Predictions of a model fitted to DFT for possibly hypothetical materials (not calculations)

ML-r2SCAN+rVV10 with HSE06 band edges gives NiAl(110) on ZnTiO3(10−14) (ilmenite structure) a Schottky barrier to the conduction band of 1.2 eV.
an ML model of a dielectric-dependent hybrid with spin–orbit coupling gives a SrTiO3/Ba0.5Pb0.5TiO3 heterostructure, pseudomorphic on SrTiO3(001) (remark: this method failed a lab check) a valence band step from Ba0.5Pb0.5TiO3 to SrTiO3 of -0.8 eV.